* amorphous Fe58B18Co24: ML-DFT (r2SCAN) (remark: a learned potential made the glass) density (d) 7.7 g cm⁻³
* melt-quenched amorphous Sr–La–Zr–Hf–O (20.4 at.% Sr, 8.7 at.% La, 7.9 at.% Zr, 4.6 at.% Hf and 58.4 at.% O): ML-r2SCAN+rVV10 (remark: a learned potential made the glass) density (d) 5.5 g cm⁻³
* amorphous In50Ge30Bi13Sn7 oxide: ML-r2SCAN+rVV10 (remark: a learned potential made the glass) density (d) 6.4 g cm⁻³
* melt-quenched amorphous Al–Hf–Si–O–N (24 at.% Al, 9.7 at.% Hf, 5 at.% Si, 52.7 at.% O and 8.6 at.% N): ML-r2SCAN+rVV10 (remark: a learned potential made the glass) density (d) 5.0 g cm⁻³
* amorphous Ni63B34Al3 oxide: ML-r2SCAN+rVV10 (remark: a learned potential made the glass) density (d) 4.1 g cm⁻³
* melt-quenched amorphous InAsSe (atomic ratio In:As:Se = 11:40:49): ML-r2SCAN+rVV10 (remark: a learned potential made the glass) density (d) 4.8 g cm⁻³
* melt-quenched amorphous Mg–Si–Y–O (19 at.% Mg, 17 at.% Si, 4.4 at.% Y and 59.6 at.% O): ML-r2SCAN+rVV10 (remark: a learned potential made the glass) density (d) 3.1 g cm⁻³
* amorphous Nb75Bi16Mo9 oxide: ML-r2SCAN+rVV10 (remark: a learned potential made the glass) density (d) 4.9 g cm⁻³